{"formula": "CdMn₃LuO₈", "sg": "Cm, No. 8", "xc": "ML-r2SCAN+U", "hole mass [m_e]": 3.1}